* monoclinic SrNi2Sb2 (P2_1/m): ML-r2SCAN electrical resistivity at 300 K 28.7 μΩ cm
* interface between Mg2Au and Ge(111): ML-r2SCAN interface energy 0.60 J/m²
* AgNb0.75Ta0.25O3/SrGeO3 on SrTiO3(001): an ML model of a dielectric-dependent hybrid with spin–orbit coupling (remark: this method failed a lab check) VBO (AgTa0.25Nb0.75O3 relative to SrGeO3) 0.65 eV
* amorphous Ga53Sb5Te42: ML-r2SCAN+rVV10 (remark: a learned potential made the glass) volumetric mass density 5.47 g/cm³